These calculated values have been blurred a little, so none is exact

| crystal | symmetry | system | method | remark | result |
|---|---|---|---|---|---|
| diamond cubic Si | Fd-3m | Sb on Si's site next to Zn on Si's site | approximate HSE06 | - | binding energy Eb for (Sb_{Si}-Zn_{Si})[0] formed from Sb_{Si}[+] + Zn_{Si}[-] (positive if bound) 0.92 eV |
| α-quartz SiO2 | - | Si-site Mg next to Si-site B | approximate HSE06 | - | binding energy Eb for (B_{Si}-Mg_{Si})[2-] formed from B_{Si}[-] + Mg_{Si}[-] (positive if bound) 0.2 eV |
| monoclinic HfO2 | P2_1/c, no. 14 | Hf-site Zr next to O-site F | approximate HSE06 | - | binding energy Eb for (F_{O}-Zr_{Hf})[0] formed from F_{O}[0] + Zr_{Hf}[0] (positive if bound) 0.38 eV |
| monoclinic ZrO2 | P21/c | Hf on Zr's site next to La on Zr's site | approximate HSE06 | - | binding energy Eb for (Hf_{Zr}-La_{Zr})[0] formed from Hf_{Zr}[0] + La_{Zr}[0] (positive if bound) -0.17 eV |
| alpha-Al2O3 | R-3c | Mg on Al's site next to Zr on Al's site | approximate HSE06 | - | binding energy Eb for (Mg_{Al}-Zr_{Al})[+] formed from Mg_{Al}[0] + Zr_{Al}[+] (positive if bound) 0.34 eV |
| bixbyite In2O3 | Ia-3 | Ti on In's site next to Zn on In's site | approximate HSE06 | - | binding energy Eb for (Ti_{In}-Zn_{In})[0] formed from Ti_{In}[+] + Zn_{In}[-] (positive if bound) 0.48 eV |
| CuAu-I ordered InGaAs2 | P-4m2, no. 115 | vacant In site next to As-site S, alloy with ordered site occupancy | approximate HSE06 | v_In can rearrange into a lower defect | binding energy Eb for (S_{As}-Vac_{In})[-] formed from S_{As}[+] + Vac_{In}[2-] (positive if bound) 1.03 eV |
| HfZrO4 | Pc, no. 7 | Hf-site Sc next to Zr-site Al, alloy with ordered site occupancy | approximate HSE06 | Al_Zr–Sc_Hf can rearrange into a lower defect | binding energy Eb for Fermi level at the conduction band minimum (positive if bound) 0.19 eV |
| diamond (C) | - | H interstitial defect next to Be on a lattice site | approximate HSE06 | - | binding energy Eb for (Be_{C}-H_{i})[0] formed from Be_{C}[-] + H_{i}[+] (positive if bound) 3.94 eV |
| ZB GaAs | - | As-site S next to Ga-site Cu | approximate HSE06 | - | binding energy Eb for (Cu_{Ga}-S_{As})[0] formed from Cu_{Ga}[-] + S_{As}[+] (positive if bound) 0.79 eV |
| 4H-SiC | - | N interstitial defect next to C-site Cl | approximate HSE06 | Cl_C–N_i(+2) is lower with its parts further apart; N_i can rearrange into a lower defect | binding energy Eb for Fermi level at the valence band maximum (positive if bound) -2.08 eV |
| wurtzite GaN | - | Be interstitial defect next to Ga-site Fe | approximate HSE06 | - | binding energy Eb for Fermi level at the valence band maximum (positive if bound) 0.36 eV |